According to ML-DFT (r2SCAN), the ErPt2/ZnO(10-10) contact has an interface energy E_int of -1.26 J m⁻².